Estimated by a model fitted to DFT

With ML-r²SCAN+rVV10, we obtain for W(110) (Im-3m) on a GaAs(111)A (F-43m) substrate (remark: this method failed a lab check: work of separation) an interface separation energy of 2.7 J m⁻².

Calculations on TaGe2(10-10) (P6_222) on an In(101) (I4/mmm) substrate with ML-r²SCAN+rVV10 yield an interface separation energy of 1.9 J m⁻².

Calculations on BeO(11-20) (P6_3mc) on a MgB4(101) (Pnma) substrate with ML-r²SCAN+rVV10 yield an interface separation energy of 1.5 J m⁻².

With ML-r²SCAN+rVV10, we obtain for ZrH2(112) (I4/mmm) on a TaTe4(100) (P4/mcc) substrate an interface separation energy of 1.4 J m⁻².

Calculations on NbAu2(10-11) (P6/mmm) on a W5Si3(101) (I4/mcm) substrate with ML-r²SCAN+rVV10 yield an interface separation energy of 3.4 J m⁻².

Calculations on Pa(110) (I4/mmm) on a GaSe(0001) (P-6m2) substrate with ML-r²SCAN+rVV10 (remark: this method failed a lab check: work of separation) yield an interface separation energy of 1 J m⁻².

Calculations on YPt2(110) (Fd-3m) on a PbTi3O7(100) (P2_1/m) substrate with ML-r²SCAN+rVV10 (remark: this method failed a lab check: work of separation) yield an interface separation energy of 1.8 J m⁻².

With ML-r²SCAN+rVV10, we obtain for P6/mmm LaCu2(0001) on F-43m ZnS(111)A (remark: this method failed a lab check: work of separation) an interface separation energy of 1.5 J m⁻².